Machine-learning estimates, not calculations

hexagonal TaSi₂(0001)/hexagonal CaAgAs(10-10) | surrogate r2SCAN+rVV10 (remark: this method failed a lab check: work of separation) | work of separation (WoS) 2.13 J/m²
I4/mmm Gd2BiO2(101) on Fm-3m Au(111) | surrogate r2SCAN+rVV10 | work of separation (WoS) 1.16 J/m²
cubic Bi₂Sn₂O₇(110)/orthorhombic YF₃(010) | surrogate r2SCAN+rVV10 | work of separation (WoS) 0.53 J/m²
monoclinic TaAs₂(10-1)/orthorhombic VB(010) | surrogate r2SCAN+rVV10 | work of separation (WoS) 3.14 J/m²
skutterudite IrAs₃(110)/rhombohedral GaF₃(10-14) | surrogate r2SCAN+rVV10 | work of separation (WoS) 0.79 J/m²
cubic OsSi(100)/rhombohedral TlBiTe₂(10-14) | surrogate r2SCAN+rVV10 | work of separation (WoS) 2.02 J/m²
fcc Al(100)/orthorhombic Ag₂SO₄(011) | surrogate r2SCAN+rVV10 (remark: this method failed a lab check: work of separation) | work of separation (WoS) 1.59 J/m²
Pm-3m ZrIr3(100) on P63/mmc MoSe2(0001) | surrogate r2SCAN+rVV10 (remark: this method failed a lab check: work of separation) | work of separation (WoS) 1.81 J/m²
Cmcm ZrGe2(021) on Pm-3n Nb3Pt(100) | surrogate r2SCAN+rVV10 | work of separation (WoS) 3.32 J/m²
Pa-3 ZnSe2(100) on P4/nmm LaOBr(001) | surrogate r2SCAN+rVV10 | work of separation (WoS) 0.25 J/m²
AgMg(110) on BaF2(111) (fluorite structure) | surrogate r2SCAN+rVV10 (remark: this method failed a lab check: a work of adhesion's change between two substrates) | interfacial cleavage energy 0.49 J/m²
orthorhombic GdAlO₃(110)/orthorhombic CsS(010) | surrogate r2SCAN+rVV10 | work of separation (WoS) 0.99 J/m²
hexagonal TaSi₂(0001)/trigonal Li₂CeP₂(0001) | surrogate r2SCAN+rVV10 (remark: this method failed a lab check: work of separation) | work of separation (WoS) 1.24 J/m²
delafossite PtCoO₂(0001)/cubic V₃Ge(100) | surrogate r2SCAN+rVV10 | work of separation (WoS) 6.08 J/m²
cubic AuZn(100)/orthorhombic Co₂Si(100) | surrogate r2SCAN+rVV10 | work of separation (WoS) 3.68 J/m²
fcc Al(100)/cubic ScAl₃(100) | surrogate r2SCAN+rVV10 | work of separation (WoS) 2.59 J/m²
interface between Al(001) and W-ended WC(0001) | surrogate r2SCAN+rVV10 (remark: this method has passed no lab check, and failed one on pairs that react) | interfacial cleavage energy 4.21 J/m²
cubic PtSn₂(110)/rhombohedral RbSmS₂(10-14) | surrogate r2SCAN+rVV10 (remark: this method failed a lab check: work of separation) | work of separation (WoS) 0.56 J/m²
tetragonal MoO₂(001)/cubic TaC(100) | surrogate r2SCAN+rVV10 | work of separation (WoS) 1.79 J/m²
cubic LuPd(100)/tetragonal Ba₂ZnN₂(101) | surrogate r2SCAN+rVV10 (remark: this method failed a lab check: work of separation) | work of separation (WoS) 0.94 J/m²
rhombohedral PtTe(0001)/orthorhombic YAlO₃(110) | surrogate r2SCAN+rVV10 (remark: this method failed a lab check: work of separation) | work of separation (WoS) 0.46 J/m²
orthorhombic KO(111)/orthorhombic BaCl₂(001) | surrogate r2SCAN+rVV10 | work of separation (WoS) 0.62 J/m²
cubic ZrN(100)/tetragonal BaS₃(001) | surrogate r2SCAN+rVV10 (remark: this method failed a lab check: work of separation) | work of separation (WoS) 1.39 J/m²
NaTl-type LiGa(111)/MoSi2-type OsAl₂(001) | surrogate r2SCAN+rVV10 (remark: this method failed a lab check: work of separation) | work of separation (WoS) 1.53 J/m²